Estimates for ideal, clean interfaces

With estimated r2SCAN+rVV10, we obtain for a TaB(010)/TaP(101) junction a work of separation of 4.54 J/m².

With estimated r2SCAN+rVV10, we obtain for a TiAl(110)/Ru2B3(10-12) junction a work of separation of 4.45 J/m².

Calculations on I4/mmm MoSi2(101) on C2/m Ga2O3(100) with estimated r2SCAN+rVV10 (remark: this method failed a lab check: work of separation) yield a work of separation of 0.96 J/m².

Calculations on a film of RuAl(110) on YSi(111) with estimated r2SCAN+rVV10 (remark: this method has passed no lab check, and failed one on pairs that react) yield a work of separation of 3.08 J/m².

With estimated r2SCAN+rVV10, we obtain for a Cr5B3(001)/ZnGeN2(010) junction (remark: this method failed a lab check: work of separation) a work of separation of 4.46 J/m².

With estimated r2SCAN+rVV10, we obtain for Pm-3m CuAu3(110) on F-43m BAs(110) (remark: this method failed a lab check: work of separation) a work of separation of 1.74 J/m².

With estimated r2SCAN+rVV10, we obtain for Pnma Pt3Ge2(100) on P63/mmc NiSb(10-10) a work of separation of 1.98 J/m².

Calculations on an YH2(110)/NiSb(10-11) junction with estimated r2SCAN+rVV10 yield a work of separation of 2.32 J/m².

Calculations on a Ho(0001)/Ba2ZnAs2(110) junction with estimated r2SCAN+rVV10 (remark: this method failed a lab check: work of separation) yield a work of separation of 1.37 J/m².

Calculations on a film of Li(110) on PbO(001) with estimated r2SCAN+rVV10 (remark: this method failed a lab check: a work of adhesion's change between two substrates) yield a work of separation of 0.47 J/m².

With estimated r2SCAN+rVV10, we obtain for NiAl(110) on Mo2N(101) (anti-anatase structure) (remark: this method has passed no lab check, and failed one on pairs that react) a work of separation of 2.99 J/m².

With estimated r2SCAN+rVV10, we obtain for an YB2(10-11)/RuB2(001) junction a work of separation of 3.04 J/m².

Calculations on a CdTe(111)A/Na2S(111) junction with estimated r2SCAN+rVV10 yield a work of separation of 0.65 J/m².

Calculations on a V3B2(100)/TiB2(10-11) junction with estimated r2SCAN+rVV10 yield a work of separation of 4.65 J/m².

Calculations on a WN(0001)/Ni3P(101) junction with estimated r2SCAN+rVV10 yield a work of separation of 5.02 J/m².

Calculations on a Sr2GeSe4(100)/HfSe3(001) junction with estimated r2SCAN+rVV10 yield a work of separation of 0.3 J/m².

Calculations on a film of Ca(001) on Mo2N(101) with estimated r2SCAN+rVV10 (remark: this method has passed no lab check, and failed one on pairs that react) yield a work of separation of 2.61 J/m².

Calculations on P212121 GeF2(101) on R-3m KLaTe2(10-14) with estimated r2SCAN+rVV10 yield a work of separation of 0.53 J/m².

Calculations on F-43m NiMnSb(110) on R-3m Ti8C5(01-15) with estimated r2SCAN+rVV10 yield a work of separation of 2.59 J/m².

Calculations on P63/mmc Pm(0001) on Pm-3m ScRh3(111) with estimated r2SCAN+rVV10 yield a work of separation of 3.54 J/m².

With estimated r2SCAN+rVV10, we obtain for a Cu(110)/ScSe(100) junction a work of separation of 1.54 J/m².

With estimated r2SCAN+rVV10, we obtain for P42/nmc ZrO2(001) on R-3m Bi2Se3(0001) a work of separation of 0.27 J/m².

With estimated r2SCAN+rVV10, we obtain for a Nb2O5(001)/CaCrO4(100) junction a work of separation of 0.99 J/m².

With estimated r2SCAN+rVV10, we obtain for a WSi2(101)/KSmS2(0001) junction (remark: this method failed a lab check: work of separation) a work of separation of 0.3 J/m².